Estimated by a model fitted to DFT

We ran estimated r²SCAN+rVV10 on P63/mmc Zr3Al3C5(0001) on Pbcn W2C(101) and found that its work of separation W_sep is 3.58 J m-2.

We ran estimated r²SCAN+rVV10 on HfZrO4(001) [P21] [ferroelectric hafnia (100)] with a SnSb2Te4(0001) [R-3m] overlayer and found that its work of separation W_sep is 0.33 J m-2.